Sr3La3Y2Rh16 (Pmna), neutral Rh vacancy, Rh-rich
functional: ML-DFT (r2SCAN)
defect formation enthalpy ΔH_f: 0.42 eV

Hf5Mn4Ni (P4/mmm)
functional: ML-DFT (r2SCAN)
bulk modulus B_0: 108 GPa

monoclinic Ta2W3Co10 (C2/m, monoclinic)
functional: ML-DFT (r2SCAN)
rigidity modulus: 113 GPa

Zr5Si3 on c-BN(110)
functional: ML-r²SCAN with HSE06 band edges
remark: this method failed a lab check
E_c − E_F at the interface: 2.92 eV

tetragonal Cr2Lu (I4/mmm, tetragonal)
functional: ML-DFT (r2SCAN)
remark: without LO-TO splitting
maximum zone-center phonon frequency (no LO-TO splitting): 232 cm^-1

Ba2Ta2O7 (Cmcm), interstitial H
functional: an ML model of the study of a defect (r²SCAN, against HSE06's band edges, with one trapped carrier's self-interaction removed)
remark: further charges may be stable
mid-gap defect formation energy in the most favourable chemical-potential limit: -0.34 eV

KSbO3/NaSbO3 on SrSnO3(001)
functional: an ML model of a dielectric-dependent hybrid + spin-orbit coupling
remark: this method failed a lab check
E_v(KSbO3) - E_v(NaSbO3): 0.31 eV

CuAlS2 (101) (I-42d)/As2Te3 (100) (C2/m)
functional: ML-r²SCAN+rVV10
remark: this method failed a lab check
work of interfacial separation: 0.30 J m-2

GeSi3H2Br2 (Pm)
functional: ML-r²SCAN+rVV10
predicted bandgap energy: 1.68 eV

cubic FeTc3F15 (F-43m, cubic)
functional: ML-DFT (r2SCAN)
low-frequency dielectric constant: 6.27

I-42d CuPN2(110) on F-43m InP(100), fit 2
functional: ML-r²SCAN+rVV10
remark: this method failed a lab check
work of interfacial separation: 1.43 J m-2

monoclinic Mn2P2S7 (C2, monoclinic), N-on-S substitution (N_{S})
functional: ML-hybrid DFT (HSE06)
remark: further charges may be stable
E(0/+1) - E_VBM: 0.18 eV